Rough figures, taken from calculations and perturbed at random.

Note on Sb_{i} migration in rock-salt magnesia (Fm-3m, #225, q=+5) (remark: 1 of the search's elastic bands or relaxations gave no result, which could hide a lower path; In r2SCAN another form that isn't compact lies up to 0.5 eV below the one that the barrier counts from): ΔEm for 3D migration with approximate r2SCAN is about 3.57 eV.
Within approximate PBE0, the ε(+1/0) − Ev for the F–Zr complex (F_{O}–Zr_{Hf}) in monoclinic hafnium dioxide comes to 5.32 eV.
Approximate r2SCAN | B_{i} migration in orthorhombic disilicon dinitride oxide (Cmc2_1, #36, q=+3) | three-dimensional diffusion barrier (upper limit) | 2.03 eV
Estimated interfacial work of separation for CoGa(110) (Pm-3m) on top of La2SiO5(100) (P2_1/c) (remark: this method failed a lab check: work of separation) (approximate r2SCAN+rVV10): 0.95 J m-2.
With exchange and correlation described by approximate r2SCAN, the Eb (V_{In}′ + F_{i}′ -> (V_{In}-F_{i})′′, energy released on pairing) for the vacancy–F complex (V_{In}–F_{i}) in bixbyite indium sesquioxide (remark: v_In–F_i(-2) can rearrange into a lower defect; the host may rearrange around v_In–F_i(-2); v_In–F_i can rearrange into a lower defect; F_i can rearrange into a lower defect) is 0.3 eV.
Question: For amorphous Al2O3 with a largely disordered VZr overlayer, with 7 O/nm² at the interface (remark: a learned potential made the glass), what is the ideal work of separation with unrelaxed surfaces in approximate r2SCAN? Answer: 2.29 J m-2.
For Fm-3m SrCl2(111) on Fm-3m PbS(111), the approximate r2SCAN+rVV10 with HSE06 band edges conduction band offset Ec(SrCl2) − Ec(PbS) is 2.09 eV.
The approximate r2SCAN migration energy along [0 1 0] for H_{i} migration in θ-aluminium oxide (C2/m, #12, q=+1) is 0.6 eV.
The approximate HSE06 + SOC value of the conduction band offset Ec(AlAs) − Ec(Al0.8125Ga0.1875As0.9375P0.0625) for the junction between Al0.8125Ga0.1875As0.9375P0.0625 and AlAs grown on GaAs(001) is -0.07 eV.
